1. SnSe2 (P-3m1), Va_Se center: ML-r2SCAN+rVV10 with HSE06 band edges (remark: further charges may be stable) trap level Et − Ev (+/0) 0.88 eV
2. Mg2MnWO6 (R3), Re on W's site: ML-HSE06 hybrid DFT (remark: further charges may be stable) trap level Et − Ev (+/0) 1.06 eV
3. CdGa4P4S (R3m), In_Cd center: ML-r2SCAN with HSE06 band edges (remark: further charges may be stable) trap level Et − Ev (+/0) 2.22 eV
4. Bi2Se3 (Fddd), Hf on Bi's site: ML-r2SCAN+rVV10 with HSE06 band edges (remark: further charges may be stable) trap level Et − Ev (+/0) 0.93 eV
5. Ag2ZnIn2S5 (Cm), Gd_Zn center: ML-r2SCAN with HSE06 band edges (remark: further charges may be stable; 4f levels left out) trap level Et − Ev (+/0) 1.22 eV
6. CdAl2Se4 (I-4), Va_Al center: ML-r2SCAN+rVV10 with HSE06 band edges (remark: further charges may be stable) trap level Et − Ev (+/0) 1.05 eV
7. C20H14N4 (P-1), Va_N center: ML-r2SCAN with HSE06 band edges (remark: further charges may be stable) trap level Et − Ev (+/0) 0.17 eV
8. MgCd2S3 (Cc), S vacancy: ML-HSE06 hybrid DFT (remark: further charges may be stable) trap level Et − Ev (+/0) 1.60 eV
9. B3AlN4 (P-43m), N_B center: ML-r2SCAN with HSE06 band edges (remark: further charges may be stable) trap level Et − Ev (+/0) 2.48 eV
10. ZnV2O6 (C2/m), Ga on Zn's site: ML-HSE06 hybrid DFT (remark: further charges may be stable) trap level Et − Ev (+/0) 2.72 eV
11. Ba2TiS4 (Pnma), Ho_Ba center: ML-r2SCAN+rVV10 with HSE06 band edges (remark: further charges may be stable; 4f levels left out) trap level Et − Ev (+/0) 2.51 eV
12. langasite-type Ca3Al3NbSi2O14, Cl_O center: ML-DD-RSH-CAM (remark: further charges may be stable) trap level Et − Ev (+/0) 5.66 eV